Within ML-DFT (r2SCAN), amorphous titanium yttrium oxide (Y/(Ti+Y) = 0.39) (remark: a learned potential made the glass) is found to have a static k value of 25.

amorphous boron silicon zinc oxide (Si/(B+Si+Zn) = 0.41, Zn/(B+Si+Zn) = 0.18) was studied in ML-DFT (r2SCAN) (remark: a learned potential made the glass), where its static k value equals 4.8.

Within ML-DFT (r2SCAN), amorphous Ge35Sn30Pb35 (remark: a learned potential made the glass) is found to have a static k value of 30.

amorphous hafnium zirconium lanthanum yttrium oxide (Zr/(Hf+Zr+La+Y) = 0.19, La/(Hf+Zr+La+Y) = 0.15, Y/(Hf+Zr+La+Y) = 0.04) was studied in ML-DFT (r2SCAN) (remark: a learned potential made the glass), where its static k value equals 21.